Ti₅Nb₅Si₆ in Amm2, No. 38 | ML-DFT-r2SCAN | resistivity times mean free path 23.7 ×10⁻¹⁶ Ω m²
BaMn₃Ge₂ in P6₃/mmc, No. 194 | ML-DFT-r2SCAN | resistivity times mean free path 24.9 ×10⁻¹⁶ Ω m²
Sc₆Zn₂NbO in Fm3̄m, No. 225 | ML-DFT-r2SCAN | resistivity times mean free path 26.3 ×10⁻¹⁶ Ω m²
Ti2IrMg6 in P42/mcm | ML-DFT-r2SCAN | resistivity times mean free path 25.0 ×10⁻¹⁶ Ω m²
Sb₃S₄ in Cmmm, No. 65 | ML-r²SCAN+rVV10 | resistivity times mean free path 27.8 ×10⁻¹⁶ Ω m²
SrMgAl₂ in Cmcm, No. 63 | ML-DFT-r2SCAN | resistivity times mean free path 23.6 ×10⁻¹⁶ Ω m²
Ba2Mg11Mn3In3Fe6 in P4/nmm | ML-DFT-r2SCAN | resistivity times mean free path 31.3 ×10⁻¹⁶ Ω m²
MoNi₄P in P6̄2m, No. 189 | ML-DFT-r2SCAN | resistivity times mean free path 14.2 ×10⁻¹⁶ Ω m²
NbWGeSi₃ in P6₃mc, No. 186 | ML-DFT-r2SCAN | resistivity times mean free path 22.9 ×10⁻¹⁶ Ω m²
PtCu₂Ga₃ in Pmc2₁, No. 26 | ML-DFT-r2SCAN | resistivity times mean free path 16.7 ×10⁻¹⁶ Ω m²
Fe9Si2Ni9Pd2 in R3m | ML-DFT-r2SCAN | resistivity times mean free path 10.8 ×10⁻¹⁶ Ω m²
Lu6Al2Bi in Immm | ML-DFT-r2SCAN | resistivity times mean free path 43.7 ×10⁻¹⁶ Ω m²
MgHg2Sb in P4/mmm | ML-DFT-r2SCAN | resistivity times mean free path 12.0 ×10⁻¹⁶ Ω m²
PdAg₄Au₅ in P4/mmm, No. 123 | ML-DFT-r2SCAN | resistivity times mean free path 10.6 ×10⁻¹⁶ Ω m²
Zr₃In₃NiRu₂Rh₃ in Cmcm, No. 63 | ML-DFT-r2SCAN | resistivity times mean free path 28.8 ×10⁻¹⁶ Ω m²
Sc₁₁Ni₄Mg₉ in Cmmm, No. 65 | ML-DFT-r2SCAN | resistivity times mean free path 21.5 ×10⁻¹⁶ Ω m²